Machine-learning estimates for known or invented materials (not simulated directly):

Calculations on CaPb2GeF8 (P2/m) with ML-DFT-r2SCAN yield a universal elastic anisotropy index of 3.0.